Estimates for ideal, clean interfaces

{"formula": "Cu(111)/TiSi2(111) (Fddd) interface", "xc": "estimated r2SCAN+rVV10", "ideal work of separation (W_sep) [J m-2]": 2.57}
{"formula": "TiO2(112) (I4_1/amd)/CeO2(110) interface", "xc": "estimated r2SCAN+rVV10", "ideal work of separation (W_sep) [J m-2]": 0.65}
{"formula": "Ru(0001)/VIr3(111) interface", "xc": "estimated r2SCAN+rVV10", "ideal work of separation (W_sep) [J m-2]": 6.25}
{"formula": "P63/mmc Zr(10-11) on P63/mmc Ru2B3(10-10)", "xc": "estimated r2SCAN+rVV10", "ideal work of separation (W_sep) [J m-2]": 5.09}